# Approximate values from a learned model (not calculations)

We ran ML-r2SCAN+rVV10 on AgScSe2 (10-12) on top of InAs (111)A (remark: this method failed a lab check) and found that its work of separation is 0.89 J/m².